# Estimates from a network trained on simulations for known or invented materials (not calculations)

Calculations on the LaCu2/InGaP2 (001) interface with ML-r2SCAN meta-GGA yield an interface energy of -1.61 J/m².